Estimates for ideal, clean interfaces

ML-estimated r²SCAN+rVV10 run on tantalum dioxide (110) (P42/mnm)/chromium(100) (Im-3m) interface finished: ideal work of separation (W_sep) = 2.27 J/m²